Calculated results with some random noise added

approximate r2SCAN meta-GGA predicts that Ru_i diffusion in zinc-blende gallium monophosphide (q=0, unpaired electrons: 2) has a ΔEm for 3D migration of 1.34 eV. approximate HSE06 hybrid DFT predicts that the hydrogen–hydrogen complex (H_i–H_i) in ZB indium monophosphide has a pair binding energy (EF at midgap, energy released on pairing) of 0.8 eV.